Compound  Method  Remark  Conduction-band offset ΔEc (barrier for electrons) [eV]
interface between B0.8Mg0.2O1.02N0.25 and 4H-SiC  ML-r2SCAN with hybrid band edges  a learned potential made the glass; this method failed a lab check  2.74
interface between Ti0.8Sc0.2O1.9 and GaN  ML-r2SCAN with hybrid band edges  a learned potential made the glass; this method failed a lab check  0.74
interface between Ga2Sn2O7 and InGaAs2  ML-r2SCAN with hybrid band edges  a learned potential made the glass; this method failed a lab check  -0.08
amorphous Ho0.8Zr0.2O1.37N0.15 on monolayer MoS2  ML-r2SCAN with hybrid band edges  a learned potential made the glass; this method failed a lab check; 4f levels left out  3.06
interface between AlBO3 and 4H-SiC  ML-r2SCAN with hybrid band edges  a learned potential made the glass; this method failed a lab check  2.00
amorphous In2O3 on monolayer WS2  ML-r2SCAN with hybrid band edges  a learned potential made the glass; this method failed a lab check  -1.35
interface between Zr0.9Zn0.1O1.38N0.35 and GaN  ML-r2SCAN with hybrid band edges  a learned potential made the glass; this method failed a lab check  0.86
interface between TixSi1−xO2 (x = 0.8) and 3C-SiC  ML-r2SCAN with hybrid band edges  a learned potential made the glass; this method failed a lab check  1.08
interface between Ga0.6Al0.4O1.5 and InP  ML-r2SCAN with hybrid band edges  a learned potential made the glass; this method failed a lab check  1.21
interface between Al0.8Ti0.2O1.6 and monolayer MoTe2  ML-r2SCAN with hybrid band edges  a learned potential made the glass; this method failed a lab check  0.98
interface between Ho2Zr2O7 and InAs  ML-r2SCAN with hybrid band edges  a learned potential made the glass; this method failed a lab check; 4f levels left out  3.16
interface between In2Ba2O5 and GaN  ML-r2SCAN with hybrid band edges  a learned potential made the glass; this method failed a lab check  -0.19